1. ordered AlGaTe0.5S0.5C (space group P-4): ML-r2SCAN+SOC r2SCAN gap with the coupling 1.18 eV
2. Rb2SiS3 (space group P21/c): ML-r2SCAN+SOC r2SCAN gap with the coupling 3.57 eV
3. SrYAuTeSe2 (space group Cmcm): ML-r2SCAN+SOC r2SCAN gap with the coupling 1.06 eV
4. Ra3In2O5F2 (space group I4/mmm): ML-r2SCAN+SOC r2SCAN gap with the coupling 2.03 eV
5. K2TiGe6O15 (space group P-1): ML-r2SCAN+SOC r2SCAN gap with the coupling 3.75 eV
6. BeAsH (space group Pmc21): ML-r2SCAN+SOC r2SCAN gap with the coupling 1.13 eV
7. Sr4SiCl4 (space group C2/m): ML-r2SCAN+SOC r2SCAN gap with the coupling 0.79 eV
8. Cu4Ag4GeS6 (space group C2/c): ML-r2SCAN+SOC r2SCAN gap with the coupling 0.60 eV
9. SbPoCl (space group Pmmn): ML-r2SCAN+SOC r2SCAN gap with the coupling 0.08 eV
10. SrAl4S7 (space group Pmn21): ML-r2SCAN+SOC r2SCAN gap with the coupling 3.83 eV
11. M-type erbium orthotantalate: ML-r2SCAN+SOC (remark: 4f levels left out) r2SCAN gap with the coupling 4.64 eV
12. BaSrYTaO6 (space group P21): ML-r2SCAN+SOC r2SCAN gap with the coupling 4.23 eV
13. Ba2PF (space group P-3m1): ML-r2SCAN+SOC r2SCAN gap with the coupling 1.44 eV
14. C8H8DyNO9 (space group P-1): ML-r2SCAN+SOC (remark: 4f levels left out) r2SCAN gap with the coupling 3.02 eV
15. Rb4Ag2BiAs (space group Amm2): ML-r2SCAN+SOC r2SCAN gap with the coupling 1.26 eV
16. ZnPd2Sn2O7 (space group C2/c): ML-r2SCAN+SOC r2SCAN gap with the coupling 0.59 eV
17. Tl4SiS4 (space group P-4m2): ML-r2SCAN+SOC r2SCAN gap with the coupling 1.65 eV
18. AuScSe2 (space group R-3m): ML-r2SCAN+SOC r2SCAN gap with the coupling 1.02 eV
19. Rb2K2ZnSb2 (space group R-3m): ML-r2SCAN+SOC r2SCAN gap with the coupling 1.15 eV
20. Bi2TeSe6 (space group C2/m): ML-r2SCAN+SOC r2SCAN gap with the coupling 0.24 eV
21. As12H8CaN2O6 (space group P21/c): ML-r2SCAN+SOC r2SCAN gap with the coupling 2.25 eV
22. Sr4Ga(ThN2)N3 (space group P21/c): ML-r2SCAN+SOC r2SCAN gap with the coupling 1.53 eV
23. TlAuI2Cl2 (space group C2/c): ML-r2SCAN+SOC r2SCAN gap with the coupling 1.01 eV
24. RbBiAs4O12 (space group P21/c): ML-r2SCAN+SOC r2SCAN gap with the coupling 3.44 eV
25. Li2Mg5N4 (space group I-42m): ML-r2SCAN+SOC r2SCAN gap with the coupling 2.28 eV
26. CdInSnCl5 (space group C2/c): ML-r2SCAN+SOC r2SCAN gap with the coupling 2.98 eV
27. Ra2NaCa2Sc3N6 (space group Im-3m): ML-r2SCAN+SOC r2SCAN gap with the coupling 1.35 eV
28. Cr2W3O12 (space group R-3): ML-r2SCAN+SOC r2SCAN gap with the coupling 3.15 eV
29. C16H13BrN2O4S (space group P-1): ML-r2SCAN+SOC r2SCAN gap with the coupling 2.35 eV
30. La2CoReBO8 (space group P63/mcm): ML-r2SCAN+SOC r2SCAN gap with the coupling 0.75 eV
31. C11H14N3O5P (space group C2): ML-r2SCAN+SOC r2SCAN gap with the coupling 3.66 eV
32. Rb3Rh2H9 (space group P63/mmc): ML-r2SCAN+SOC r2SCAN gap with the coupling 2.41 eV